Neural-network predictions for materials that may not exist

Crystal & Space group & Functional & Remark & Estimated bandgap energy [eV] \\
\hline
SrAl₄Ir₂S & Cmcm, #63 & ML-r2SCAN & - & 0.00 \\
MgZnTe₂ & P3̄, #147 & ML-r2SCAN & - & 2.14 \\
(C₄O₄S₄Br₂)(PF₆) & C2/c, #15 & ML-r2SCAN+rVV10 & - & 0.72 \\
Ba16Sc2ZnSiAg2 & R32 & ML-r2SCAN & - & 0.00 \\
HfCr₂Pd₅ & I4/mmm, #139 & ML-r2SCAN & - & 0.00 \\
Hf₆Ti₂MoP₆ & P6̄2m, #189 & ML-PBEsol & - & 0.00 \\
Dy₃Ti₉Mn₄Nb₂ & Ibam, #72 & ML-r2SCAN & 4f levels left out & 0.00 \\
Bi₂CrO₆ & Pca2₁, #29 & ML-r2SCAN & - & 1.99 \\
AuIn₄Ge₅ & Cmcm, #63 & ML-r2SCAN & - & 0.00 \\
Sr₃Ta₆Al₂Ag₂Mo₁₅ & C2/m, #12 & ML-r2SCAN & - & 0.00 \\
Sr₅Mg₂Be₃F₂₀ & P6₃, #173 & ML-r2SCAN & - & 7.71 \\
KLiCeCl₃F₃ & I4̄, #82 & ML-r2SCAN+rVV10 & - & 1.68 \\
Hf₅Nb₃B₄C₆ & P3m1, #156 & ML-r2SCAN & - & 0.00 \\
Al₂Mo₃N₆ & Cmcm, #63 & ML-r2SCAN & - & 0.29 \\
ScPt2Sr & Cmcm & ML-r2SCAN & - & 0.00 \\
LiBiTe₂ & I4₁/amd, #141 & ML-r2SCAN & - & 0.76 \\
Sr₂OI₂ & P2₁/c, #14 & ML-r2SCAN & - & 4.00 \\
Hf₂Nb₂AsRu & P1, #1 & ML-r2SCAN & - & 0.00 \\
Y₁₀Ti₉In₄C₈ & Pmmn, #59 & ML-r2SCAN & - & 0.00 \\
NaV₂PbO₆ & Pnma, #62 & ML-r2SCAN & - & 0.59 \\
HgMoGe₂Se₂ & P2₁/m, #11 & ML-r2SCAN+rVV10 & - & 0.00 \\
post-perovskite CaPtO₃ & - & ML-r2SCAN+rVV10 & - & 1.79 \\
Dy₆CoTe₂ & P6̄2m, #189 & ML-r2SCAN+D4 & 4f levels left out & 0.00 \\
PrPdGa₃ & I4̄m2, #119 & ML-r2SCAN & 4f levels left out & 0.00 \\